Compound	Symmetry	Case	Method	Remark	Result
Ta2Mg3Cs3O5F9	P4_12_12	-	ML-r2SCAN	-	ΔEf -3.38 eV/atom
WS2IBr	C2/c	-	ML-r2SCAN+D4	-	B0 18.0 GPa
Zr2TlN	R-3m	(10-14) surface	ML-r2SCAN	-	γ_surf 1.25 J m⁻²
P2_1/c La2SiO5(010) contacted by P2_1/c Pt5Se4(001)	-	-	ML-r2SCAN+rVV10 with HSE06 band edges	this method failed a lab check	Schottky barrier Φn 3.71 eV